BeHfO₃ (No. 2) was studied in ML-HSEsol, where its high-frequency dielectric constant equals 3.6.
Ca4Te3S (P2/c) was studied in ML-HSE, where its high-frequency dielectric constant equals 5.5.
Within ML-HSE, barium calcium tungsten oxide (Ba₂CaWO₆) (No. 14) is found to have a high-frequency dielectric constant of 4.0.
Ca2TiGe2O8 (P4bm) was studied in ML-HSE, where its high-frequency dielectric constant equals 3.1.
Within ML-HSE, B₂O₆PbZn (No. 13) is found to have a high-frequency dielectric constant of 4.0.
Within ML-HSE, Mg₃S₅Sr₂ (No. 139) is found to have a high-frequency dielectric constant of 4.8.
LiTl3Zr2S6 (Cc) was studied in ML-r2SCANh, where its high-frequency dielectric constant equals 7.7.
AlBaFSe₂ (No. 15) was studied in ML-r2SCAN and r2SCAN+rVV10, where its high-frequency dielectric constant equals 4.1.
MgSe₄Sr₂Te (No. 1) was studied in ML-r2SCAN+rVV10 and PBEsol+U, where its high-frequency dielectric constant equals 9.
Within ML-HSE, In3GaO6 (Pnma) is found to have a high-frequency dielectric constant of 4.1.
PbSe₃Te (No. 62) was studied in ML-r2SCAN and r2SCAN+rVV10, where its high-frequency dielectric constant equals 15.
AgB₂F₈ (No. 12) was studied in ML-r2SCAN+rVV10 and HSE06, where its high-frequency dielectric constant equals 2.3.
Within ML-HSE, Ra3Ga3N5 (C2/c) is found to have a high-frequency dielectric constant of 5.9.
BBiO₂Te (No. 107) was studied in ML-r²SCAN, where its high-frequency dielectric constant equals 9.
Within ML-HSE, CuDy₂NaS₄ (No. 63) is found to have a high-frequency dielectric constant of 5.6.
cadmium diiodide (CdI₂) (No. 62) was studied in ML-HSE, where its high-frequency dielectric constant equals 4.8.
C₇H₉N₂NaO₆ (No. 2) was studied in ML-r²SCAN, where its ε_elec from r2SCAN equals 2.8.
Within ML-r2SCAN and r2SCAN+rVV10, In₂P₃S₁₂Tl (No. 5) is found to have a high-frequency dielectric constant of 5.8.
Within ML-HSE, Cl₄SnTl₂ (No. 123) is found to have a high-frequency dielectric constant of 4.3.
Within ML-r2SCANh, Mn₃SSe₂ (No. 164) is found to have a high-frequency dielectric constant of 7.9.
Within ML-HSE, GdO₂Rb (No. 166) is found to have a high-frequency dielectric constant of 3.4.
Cr₂LuNaO₈ (No. 119) was studied in ML-r2SCAN and HSE06, where its high-frequency dielectric constant equals 3.7.
CdGa₄In₈P₁₆Si₂Zn (No. 2) was studied in ML-r²SCAN, where its ε_elec from r2SCAN equals 10.
Within ML-r²SCAN, lanthanum zirconium oxide pyrochlore is found to have an ε_elec from r2SCAN of 4.4.